| Formula | Symmetry | Theory | Daylight through a 10 nm film [%] |
|---|---|---|---|
| orthorhombic Zn₃Ge | Pmmm | ML-r2SCAN | 10.0 |
| tetragonal Li₂SnSbTe₄ | I4/mmm | ML-r2SCAN+rVV10 | 26.7 |
| hexagonal RhAl₆P₂ | P-62m | ML-r2SCAN | 13.8 |
| tetragonal YV₆Zn₂ | P4/mmm | ML-r2SCAN | 18.4 |
| monoclinic Y₂NiSn | P2₁/m | ML-r2SCAN | 32.4 |
| tetragonal Ti₂ZrBi | P4/mmm | ML-r2SCAN | 22.3 |
| Cu2SiMo4Pd18Ru | P4/mmm | ML-r2SCAN | 14.2 |
| Ti3W2Rh2 | P-1 | ML-r2SCAN | 15.7 |